Surrogate-model predictions for real and hypothetical materials (not calculations).

| Formula | Symmetry | Method | Remark | Result |
|---|---|---|---|---|
| KPO2(SO4)·H2O(10-2) | P2_1/c | ML-r2SCAN | - | ionization potential 7.4 eV |
| La2PdSi | P21/m | ML-rev-vdW-DF2 | - | formation energy -0.7 eV/atom |
| AgHg2AlS4 | C2 | ML-HSE06 | - | estimated band gap 1.6 eV |
| ScTiN | Pmmn | ML-r2SCAN, quasi-harmonic to first order | - | mean linear thermal expansion at 300 K by r2SCAN 7 10⁻⁶/K |
| ZrTi2Ge3Se3 | P-4m2 | ML-r2SCAN+rVV10 | - | estimated band gap 0.0 eV |
| Cu2GeTe3 | C2/m | ML-HSE06 | - | estimated band gap 0.0 eV |
| Ba2Na2LaZrSc30Si36(101) | P4/mmm | ML-r2SCAN | - | work function 3.6 eV |
| Mg6Te5Se4 | C2 | ML-r2SCAN+rVV10 | - | bulk modulus 34 GPa |
| CdSnGeSb2 | Imma | ML-r2SCAN+rVV10 | - | formation energy 0.1 eV/atom |
| Zn2TiNbAl3 | P6mm | ML-r2SCAN, quasi-harmonic to first order | - | mean linear thermal expansion at 300 K by r2SCAN 10 10⁻⁶/K |
| bilayer of PbBi2O4 | - | ML-r2SCAN+rVV10 | this method failed a lab check | work of separation 0.38 J/m² |
| junction between AlGaAs (12.5% Al) and GaAsP (6.25% P) (substrate: GaAs(110)) | - | ML-HSE06 + spin-orbit coupling | this method failed a lab check | hole barrier from the first layer into the second 0.0 eV |